Estimated by a model fitted to DFT

Be at a Ga site next to a Cl atom at an interstitial site in monoclinic Ga2O3 was studied in ML-predicted HSE06, where its binding energy (positive if they attract) (Be_Ga(-1) + Cl_i(0) → Be_Ga–Cl_i(-1)) equals 0.81 eV.
Zn in place of one Si atom beside substitutional O on the N sublattice in beta-Si3N4 (P63/m) was studied in estimated HSE06, where its complex binding energy, O_N(+1) + Zn_Si(-1) → O_N–Zn_Si(0) equals 1.57 eV.
Within estimated r2SCAN, Ca migration by the interstitial mechanism in GaP (F-43m) (zinc-blende, charge +2) is found to have a kinetic barrier to long-range diffusion of 1.46 eV.
An extra, interstitial H atom paired with a Li interstitial in 3C-SiC was studied in ML-predicted HSE06, where its binding energy for E_F pinned at the conduction band's bottom equals 0.98 eV.